Pd9 Sn2 Ti1 (space group P4/mmm) | ML-r2SCAN | elastic modulus c44: 87.0 GPa
Mg2 V1 (space group Cmmm) | ML-r2SCAN | elastic modulus c44: 48.7 GPa
Ag3 Al1 In2 O6 (space group C2/m) | ML-r2SCAN | elastic modulus c44: 6.6 GPa
Cd4 Sr3 Tl2 (space group C2/m) | ML-r2SCAN | elastic modulus c44: 23.0 GPa
Rb3 Sb1 (space group P6_3/mmc) | ML-r²SCAN+rVV10 | elastic modulus c44: 4.9 GPa
Ga1 Nb2 Rh2 Sb1 (space group I-42d) | ML-r2SCAN | elastic modulus c44: 76.7 GPa
O12 Rh2 Y5 (space group Pmn2_1) | ML-r²SCAN+U | elastic modulus c44: 65.3 GPa
Co7 Nb6 (space group R-3m) | ML-r2SCAN | elastic modulus c44: 66.1 GPa
Al2 Ca1 Pd1 (space group Cmcm) | ML-r2SCAN | elastic modulus c44: 41.4 GPa
Bi1 Te1 (space group P-6m2) | ML-r2SCAN | elastic modulus c44: 14.7 GPa
Nb1 Pd4 Ti1 (space group Pmmm) | ML-r2SCAN | elastic modulus c44: 80.6 GPa
Li1 Nd1 Se2 (space group R-3m) | ML-r²SCAN+rVV10 | elastic modulus c44: 18.9 GPa
Bi1 O6 V3 (space group Pbcm) | ML-r²SCAN+U | elastic modulus c44: 75.2 GPa
Ag1 Au2 Cu1 Mg2 Sc2 (space group P-4m2) | ML-r2SCAN | elastic modulus c44: 53.9 GPa
Bi3 Mo8 O4 Sb1 (space group P1) | ML-r2SCAN | elastic modulus c44: 34.4 GPa
Ta6Ir (space group Pmmn) | ML-r2SCAN | elastic modulus c44: 82.1 GPa
IrCu2 (space group P63/mmc) | ML-r2SCAN | elastic modulus c44: 64.0 GPa
Al5 La6 Si1 (space group Cmmm) | ML-r2SCAN | elastic modulus c44: 48.9 GPa
Fe1 In5 (space group I4/mcm) | ML-r2SCAN | elastic modulus c44: 19.4 GPa
Mn1 V4 W3 (space group Pmmm) | ML-r2SCAN | elastic modulus c44: 75.7 GPa
C20H32CdN4O6Te2 (space group P-1) | ML-r²SCAN+rVV10 | elastic modulus c44: 7.2 GPa
Ba9Bi3C2 (space group P-3m1) | ML-r²SCAN+rVV10 | elastic modulus c44: 15.4 GPa
Li1 S4 Si1 Y1 (space group P2_12_12_1) | ML-r²SCAN+rVV10 and r²SCAN | elastic modulus c44: 21.4 GPa
La2Al2Ge3 (space group C2/m) | ML-r2SCAN | elastic modulus c44: 44.5 GPa